Machine-learning estimates, not calculations

hexagonal Si3N4(0001) with a hexagonal C(0001) overlayer by surrogate r²SCAN+rVV10 (remark: this method failed a lab check: work of separation) -> work of separation per unit area 0.35 J m-2